Ba₂PdO₄ (110) surface (space group Cmmm), from the bulk band edges; ML-hybrid DFT (HSE06); E_vac − E_VBM 3.33 eV
Mg₂ZnTe₃ (010) surface (space group Cc), from the bulk band edges; ML-hybrid DFT (HSE06); E_vac − E_VBM 6.17 eV
Be₂GeO₄ (210) surface (space group P4₂/n), from the bulk band edges; ML-hybrid DFT (HSE06); E_vac − E_VBM 8.84 eV
Sr₂BeN₂ (110) surface (space group I4/mmm), from the bulk band edges; ML-hybrid DFT (HSE06); E_vac − E_VBM 3.46 eV